# Predictions of a model fitted to DFT for possibly hypothetical materials

ML-r²SCAN+rVV10 with HSE06 band edges predicts that cubic Ti₂C (100) on a cubic LaN (100) substrate (remark: this method failed a lab check) has a Schottky barrier height for electrons of -0.53 eV.

ML-r²SCAN+rVV10 with HSE06 band edges predicts that I-4 Ni3P(110) on P-42m AgIn5O8(001) (remark: this method failed a lab check) has a Schottky barrier height for electrons of -0.36 eV.

ML-r²SCAN+rVV10 with HSE06 band edges gives I4/mmm TiAl3(001) on Pm-3m KMgH3(110) (remark: this method failed a lab check) a Schottky barrier height for electrons of 0.63 eV.

ML-r²SCAN+rVV10 with HSE06 band edges gives hexagonal CuS (0001) on an orthorhombic LiC (101) substrate (remark: this method failed a lab check) a Schottky barrier height for electrons of 1.14 eV.

ML-r²SCAN+rVV10 with HSE06 band edges gives cubic FeCo (110) on a tetragonal CuGaTe₂ (110) substrate (remark: this method failed a lab check) a Schottky barrier height for electrons of 0.49 eV.

ML-r²SCAN+rVV10 with HSE06 band edges gives P63/mcm Ti5Si3(10-10) on P212121 Rb2S5(001) (remark: this method failed a lab check) a Schottky barrier height for electrons of 1.24 eV.

ML-r²SCAN+rVV10 with HSE06 band edges predicts that hexagonal Mg (101̄0) on a rhombohedral TlBiS₂ (101̄4) substrate, coincidence cell 2 (remark: this method failed a lab check) has a Schottky barrier height for electrons of -0.50 eV.

ML-r²SCAN+rVV10 with HSE06 band edges gives P21/m TaS3(10-1) on I4/mmm Ca2ZnN2(001) (remark: this method failed a lab check) a Schottky barrier height for electrons of 1.31 eV.

ML-r²SCAN+rVV10 with HSE06 band edges predicts that hexagonal Ti₃Se₄ (101̄0) on a rhombohedral CaCO₃ (101̄4) substrate (remark: this method failed a lab check) has a Schottky barrier height for electrons of 2.42 eV.

ML-r²SCAN+rVV10 with HSE06 band edges predicts that L12 NbIr₃ (100) on an orthorhombic BaGeO₃ (001) substrate (remark: this method failed a lab check) has a Schottky barrier height for electrons of 0.49 eV.

ML-r²SCAN+rVV10 with HSE06 band edges gives R-3m LiPb(11-20) on P-3m1 CaMg2N2(10-11), fit 3 (remark: this method failed a lab check) a Schottky barrier height for electrons of 2.05 eV.

ML-r²SCAN+rVV10 with HSE06 band edges predicts that hexagonal Ru (101̄1) on a cubic PbSe (100) substrate (remark: this method failed a lab check) has a Schottky barrier height for electrons of -0.18 eV.

ML-r²SCAN+rVV10 with HSE06 band edges predicts that cubic YSe (100) on a rhombohedral IrF₃ (011̄2) substrate (remark: this method failed a lab check) has a Schottky barrier height for electrons of 2.21 eV.

ML-r²SCAN+rVV10 with HSE06 band edges gives Im-3m Cr(111) on P63mc ZnO(10-10) (remark: this method failed a lab check) a Schottky barrier height for electrons of -0.06 eV.

ML-r²SCAN+rVV10 with HSE06 band edges predicts that rhombohedral Bi (011̄5) on a cation-ordered rock-salt Li₃NbO₄ (110) substrate (remark: this method failed a lab check) has a Schottky barrier height for electrons of 1.99 eV.

ML-r²SCAN+rVV10 with HSE06 band edges gives bcc Mo (110) on a trigonal CaI₂ (0001) substrate (remark: this method failed a lab check) a Schottky barrier height for electrons of 1.00 eV.

ML-r²SCAN+rVV10 with HSE06 band edges predicts that orthorhombic FeAl₆ (100) on a cubic SiGe (110) substrate (remark: this method failed a lab check) has a Schottky barrier height for electrons of 0.78 eV.

ML-r²SCAN+rVV10 with HSE06 band edges gives L12 HfIr₃ (100) on a cubic ZnSe (110) substrate (remark: this method failed a lab check) a Schottky barrier height for electrons of 0.60 eV.

ML-r²SCAN+rVV10 with HSE06 band edges predicts that cubic TiN (100) on a tetragonal HfO₂ (001) substrate (remark: this method failed a lab check) has a Schottky barrier height for electrons of 1.24 eV.

ML-r²SCAN+rVV10 with HSE06 band edges gives β-MoTe₂ (001) on an orthorhombic In₄Te₃ (010) substrate (remark: this method failed a lab check) a Schottky barrier height for electrons of 0.52 eV.

ML-r²SCAN+rVV10 with HSE06 band edges predicts that rutile IrO₂ (100) on a cubic CsPbF₃ (100) substrate (remark: this method failed a lab check) has a Schottky barrier height for electrons of 1.91 eV.

ML-r²SCAN+rVV10 with HSE06 band edges predicts that orthorhombic NiSi (111) on an orthorhombic SrCaGe (100) substrate (remark: this method failed a lab check) has a Schottky barrier height for electrons of 0.41 eV.

ML-r²SCAN+rVV10 with HSE06 band edges gives monoclinic CuAl (112̄) on a cubic C (111) substrate, coincidence cell 3 (remark: this method failed a lab check) a Schottky barrier height for electrons of 4.31 eV.

ML-r²SCAN+rVV10 with HSE06 band edges predicts that orthorhombic Zr₃AlN (001) on a trigonal CaMg₂Bi₂ (101̄1) substrate (remark: this method failed a lab check) has a Schottky barrier height for electrons of 0.33 eV.

ML-r²SCAN+rVV10 with HSE06 band edges gives rhombohedral PdCoO₂ (0001) on a trigonal Ge₂Sb₂Te₅ (0001) substrate (remark: this method failed a lab check) a Schottky barrier height for electrons of 0.00 eV.

ML-r²SCAN+rVV10 with HSE06 band edges gives FeB-type ZrGe (010) on a monoclinic HfO₂ (111̄) substrate (remark: this method failed a lab check) a Schottky barrier height for electrons of 1.39 eV.

ML-r²SCAN+rVV10 with HSE06 band edges predicts that cubic ScPd₃ (111) on a half-Heusler LiAlGe (110) substrate (remark: this method failed a lab check) has a Schottky barrier height for electrons of 0.23 eV.

ML-r²SCAN+rVV10 with HSE06 band edges predicts that tetragonal TaO₂ (110) on an orthorhombic Bi₂TeO₅ (100) substrate (remark: this method failed a lab check) has a Schottky barrier height for electrons of 0.28 eV.

ML-r²SCAN+rVV10 with HSE06 band edges predicts that hexagonal Nb₄AlC₃ (0001) on a hexagonal BN (0001) substrate (remark: this method failed a lab check) has a Schottky barrier height for electrons of 2.07 eV.

ML-r²SCAN+rVV10 with HSE06 band edges gives P63/mmc Ti(10-10) on Fd-3m Mg2GeO4(110) (remark: this method failed a lab check) a Schottky barrier height for electrons of 0.84 eV.

ML-r²SCAN+rVV10 with HSE06 band edges gives tetragonal MnIr (110) on a rhombohedral Bi₂GeTe₄ (0001) substrate (remark: this method failed a lab check) a Schottky barrier height for electrons of -0.35 eV.

ML-r²SCAN+rVV10 with HSE06 band edges predicts that Fm-3m ScSe(100) on R-3m YOF(0001), fit 2 (remark: this method failed a lab check) has a Schottky barrier height for electrons of 1.29 eV.